Estimated by a model fitted to DFT

Q: What does ML-HSE06 give for Cd at a Hf site paired with a Cu atom at an interstitial site in monoclinic HfO2 (remark: shallow levels aren't counted)?
A: The transition level above valence band (0/-1) is 3.05 eV.

Task: estimate the surrogate HSE06 result for As on O's site next to C on N's site in orthorhombic Si2N2O.
Answer: pair binding energy (As_O(-1) + C_N(-1) → As_O–C_N(-2)) -0.54 eV

Task: estimate the ML-HSE06 result for a single Al atom replacing Hf in the first coordination shell of one Sn atom in place of a host Si atom in HfSiO4 (I41/amd).
Answer: binding energy at E_F = the valence band's top 0.55 eV

Task: estimate the surrogate HSE06 result for a single Se atom replacing S directly beside Sr substituting for Mo in 2H-MoS2 (P63/mmc) (remark: shallow levels aren't counted).
Answer: E(0/-1) − E_VBM 0.44 eV

Task: estimate the surrogate HSE06 result for Hf at a site normally held by Si and a single N interstitial side by side in quartz (SiO2) (P3221).
Answer: binding energy evaluated at mid-gap 0.55 eV

Task: estimate the estimated HSE06 result for a Fe interstitial beside an Y_Al substitution in wurtzite AlN.
Answer: reaction energy gain for Y_Al(0) + Fe_i(+3) → Y_Al–Fe_i(+3) 0.35 eV

Q: What does ML-HSE06 give for an extra O atom between lattice sites with Sc occupying one Al site as its nearest neighbour in sapphire (Al2O3) (remark: shallow levels aren't counted)?
A: The ε(0/-2) above the valence band maximum is 4.1 eV.

Q: What does ML-predicted HSE06 give for Pd on Si's site next to interstitial C in diamond cubic Si (Fd-3m)?
A: The complex binding energy with E_F at the valence band's top is 1.04 eV.